Surrogate-model predictions

GaN in P63mc, Fe migration by the interstitial mechanism, wurtzite, charge +3 by ML-estimated DFT-r2SCAN => migration barrier 1.55 eV
ZrSiO4 in I41/amd, C migration by the interstitial mechanism, zircon-type, charge +2 by ML-predicted DFT-HSE06 => migration barrier 1.89 eV
SiC in P63mc, Ca migration by the interstitial mechanism, 4H, charge +2 by ML-predicted DFT-r2SCAN => migration barrier 2.22 eV
garnet Y3Al5O12, Ru_{i} migration, neutral by ML-estimated DFT-HSE06 => migration barrier 1.06 eV
fluorite-type NiSi2, vacancy-mediated F diffusion on the Si sublattice by estimated DFT-r2SCAN => migration barrier 1.59 eV
Si3N4 in P63/m, P migration by the vacancy mechanism, β-phase, on N's site, paired with a vacancy of N, charge -1 by estimated DFT-r2SCAN => migration barrier 4.87 eV
zinc-blende BAs, Sb_{i} migration, +1 charge state by ML-predicted DFT-r2SCAN => migration barrier 1.84 eV
rock-salt TaC, F_{i} migration by ML-estimated DFT-r2SCAN => migration barrier 1.14 eV
fluorite-type CaF2, Pd_{i} migration, +1 charge state by ML-predicted DFT-HSE06 => migration barrier 1.71 eV
ZnSe, Ta_{i} migration, +4 charge state by ML-DFT-HSE06 => migration barrier 1.72 eV
bulk 2H-WSe2, Zr_{i} migration, +1 charge state by surrogate DFT-HSE06 => migration barrier 1.83 eV
CdTe in F-43m, P migration by the interstitial mechanism, zinc-blende, charge +5 by surrogate DFT-HSE06 => migration barrier 1.78 eV